Ru$_5$ZnGa$_6$ (Immm)
functional: ML-DFT-r2SCAN
bulk modulus: 202 GPa